AuZn2Fe (001) surface (No. 123)
functional: ML-DFT-r2SCAN
DFT-r2SCAN CO adsorption energy: -0.87 eV

BaSiAs2 (I-42d), (110) surface
functional: ML-RPBE
DFT (RPBE) adsorption energy for S*: -0.99 eV

As2NiHfO6 (P21/c), (010) surface
functional: an ML model of the study of adsorption in HSE06 (starting from r2SCAN+rVV10's structures)
hybrid-DFT (HSE06) adsorption energy for *H: 0.48 eV

Y2RhCuAs2 (Pmmn), (001) surface
functional: an ML model of the study of adsorption in HSE06+D4 (starting from r2SCAN's structures)
HSE06+D4 adsorption energy of hydrogen: -0.48 eV